Surrogate-model predictions

When Al on Zr's site next to In on Zr's site in monoclinic ZrO2 (P21/c) is calculated with ML-HSE06 hybrid DFT (remark: shallow levels aren't counted), the (+/0) level's depth below the conduction band minimum is 4.74 eV.

We ran surrogate HSE06 hybrid DFT on Be on B's site next to interstitial Cu in h-BN (P63/mmc) (remark: shallow levels aren't counted) and found that its (0/2-) level's depth below the conduction band minimum is 0.26 eV.

We ran ML-estimated HSE06 hybrid DFT on the B_In–K_Ga center in InGaZnO4 (IGZO) (P2/m, No. 10) (alloy with ordered site occupancy) (remark: shallow levels aren't counted) and found that its (-/2-) level's depth below the conduction band minimum is 1.4 eV.

When Sc on Hf's site next to Zr on Hf's site in HfZrO4 (Pc) (an ordered alloy) is calculated with ML-predicted HSE06 hybrid DFT (remark: shallow levels aren't counted), the (-/2-) level's depth below the conduction band minimum is 0.15 eV.

When Mn on Sc's site next to Te on O's site in cubic Sc2O3 (Ia-3) is calculated with ML-HSE06 hybrid DFT (remark: shallow levels aren't counted), the (3+/2+) level's depth below the conduction band minimum is 4.75 eV.

When the Ag_Zn–Ca_Zn center in zinc-blende ZnS (F-43m, No. 216) is calculated with ML-HSE06 hybrid DFT (remark: shallow levels aren't counted), the (0/-) level's depth below the conduction band minimum is 2.71 eV.